Rough figures, taken from calculations and perturbed at random.

Modelling the strontium–lanthanum complex (SrHf–LaZr) in HZO (Pc, no. 7, an ordered alloy) (remark: the host may rearrange around La_Zr–Sr_Hf(+2); the host may rearrange around La_Zr–Sr_Hf(+1)) with approximate r2SCAN meta-GGA, one finds that the (2+/+) charge transition level above the VBM is about 0.0 eV.
In the case of the hafnium–gallium complex (HfZr–GaZr) in monoclinic zirconium dioxide (remark: the host may rearrange around Ga_Zr–Hf_Zr(+1); the host may rearrange around Ga_Zr–Hf_Zr(+2)), the (2+/+) charge transition level above the VBM from approximate HSE06 hybrid DFT is 0.32 eV.
Density functional theory with approximate r2SCAN meta-GGA puts the (0/2−) charge transition level above the VBM for the vacancy–silicon complex (VSb–SiSb) in zinc blende gallium antimonide (F-43m, no. 216) (remark: Si_Sb–v_Sb(-2) can rearrange into a lower defect; the host may rearrange around Si_Sb–v_Sb(-2); Si_Sb–v_Sb can rearrange into a lower defect) at 0.2 eV.
The (0/−) charge transition level above the VBM for the yttrium–magnesium complex (YAl–MgAl) in α-aluminum oxide (R-3c, no. 167), according to approximate HSE06 hybrid DFT, is 1.13 eV.
This section concerns Al on Zr's site next to Sr on Hf's site in HfZrO4 (Pc, an ordered alloy) (remark: the host may rearrange around Al_Zr–Sr_Hf(-1)), whose (−/3−) charge transition level above the VBM in approximate HSE06 hybrid DFT is 1.40 eV.
The table lists the approximate r2SCAN meta-GGA (−/2−) charge transition level above the VBM for the vacancy–vacancy complex (VO–VO) in alpha-quartz germania (P3_121, no. 152) (remark: at or just beyond a band edge in HSE06) as about 4.63 eV.
Evaluating the (0/−) charge transition level above the VBM for Al on Hf's site next to Zr on Hf's site in monoclinic HfO2 (P21/c) with approximate HSE06 hybrid DFT gives about 1.32 eV.
Next is the zirconium–zinc complex (ZrAl–ZnAl) in sapphire (aluminum oxide), where approximate HSE06 hybrid DFT puts the (+/0) charge transition level above the VBM at about 0.5 eV.
When Si on Hf's site next to interstitial Li in monoclinic HfO2 (P21/c) is treated with approximate r2SCAN meta-GGA, the (+/−) charge transition level above the VBM is about 3.9 eV.
For reference, the approximate HSE06 hybrid DFT (3+/+) charge transition level above the VBM for the vacancy–carbon complex (VN–CSi) in beta-silicon nitride (remark: C_Si–v_N can rearrange into a lower defect) is 0.4 eV.
The approximate PBE0 data give the (0/−) charge transition level above the VBM for the nitrogen–fluorine complex (NO–FO) in monoclinic hafnia (P2_1/c, no. 14) as 6.39 eV.
Using approximate HSE06 hybrid DFT, we find that the (+/0) charge transition level above the VBM for the lithium–boron complex (Li_i–B_Si) in alpha-quartz silica is 0.87 eV.
What does approximate r2SCAN meta-GGA give for the (0/−) charge transition level above the VBM of S on C's site next to interstitial F in 4H-SiC (P63mc)? about 2.7 eV.
In the case of carbon replacing oxygen (CO) in ferroelectric orthorhombic hafnia, the (2+/+) charge transition level above the VBM from approximate PBE0 is 3.3 eV.
For the oxygen–oxygen complex (O_i–O_i) in monoclinic zirconium dioxide, we find the approximate HSE06 hybrid DFT (2+/+) charge transition level above the VBM to be 1.12 eV.
The approximate r2SCAN meta-GGA functional places the (0/2−) charge transition level above the VBM for the fluorine–aluminum complex (FO–AlHf) in ferroelectric orthorhombic hafnia at about 3.92 eV.
Based on approximate HSE06 hybrid DFT, the (+/0) charge transition level above the VBM for the iron–tin complex (Fe_i–Sn_Si) in c-silicon is estimated at about 0.66 eV.
